Machine-learning estimates, not calculations

surrogate r2SCAN+rVV10 gives AlB2(0001)/V3B4(001) a work of interfacial separation of 4.9 J/m².

surrogate r2SCAN+rVV10 predicts that Ag2BaS2(0001)/cubic GeTe(111) has a work of interfacial separation of 0.7 J/m².

surrogate r2SCAN+rVV10 predicts that Pm-3n V3Si(100) on I41/a SrWO4(001) (remark: this method failed a lab check: work of separation) has a work of interfacial separation of 1.5 J/m².

surrogate r2SCAN+rVV10 gives P6/mmm TiB2(0001) on P4/mmm FePt(100) a work of interfacial separation of 5.5 J/m².

surrogate r2SCAN+rVV10 predicts that ZrB2(0001)/rhombohedral LaAlO3(0001) (remark: this method failed a lab check: work of separation) has a work of interfacial separation of 1.7 J/m².

surrogate r2SCAN+rVV10 gives YPt2(111)/MoC(10-10) a work of interfacial separation of 3.9 J/m².

surrogate r2SCAN+rVV10 predicts that Ti2AlN(0001)/4H SiC(0001)A (remark: this method failed a lab check: work of separation) has a work of interfacial separation of 5.5 J/m².

surrogate r2SCAN+rVV10 gives WSi2(101)/PtSb(10-10) a work of interfacial separation of 2.1 J/m².

surrogate r2SCAN+rVV10 gives I-43d Cu15Si4(100) on P63/mmc Ru(0001) a work of interfacial separation of 3.9 J/m².

surrogate r2SCAN+rVV10 gives Mo2C(010)/Ti3SiC2(0001) a work of interfacial separation of 4.7 J/m².

surrogate r2SCAN+rVV10 gives Y2BiO2(101)/CuBSe2(110) (remark: this method failed a lab check: work of separation) a work of interfacial separation of 0.7 J/m².

surrogate r2SCAN+rVV10 gives PbS(110)/hexagonal BN(0001) a work of interfacial separation of 0.4 J/m².